{"formula": "amorphous La0.5Si0.5O1.27N0.32 in contact with 4H-SiC", "xc": "ML-r²SCAN with hybrid band edges", "remark": "a learned potential made the glass; this method failed a lab check", "CBO (barrier for electrons) [eV]": 1.40}
{"formula": "BiMg2MnO6", "sg": "P1", "case": "for T = 300 K", "xc": "ML-r²SCAN+U+rVV10", "isotope-pure lattice thermal conductivity (LTC) [W/mK]": 7.8}
{"formula": "O8Sr7Y", "sg": "Fm-3m", "xc": "ML-r²SCAN+rVV10", "formation energy [eV per atom]": -3.04}
{"formula": "melt-quenched amorphous Hf0.48Ta0.36Ba0.16Ox", "xc": "ML-r²SCAN+rVV10", "remark": "a learned potential made the glass", "density ρ [g cm⁻³]": 8.10}